At the ML-DFT-r2SCAN level, Ti2TaN2 (P-1) shows a ρλ along the worst axis of 19.6 ×10⁻¹⁶ Ω m².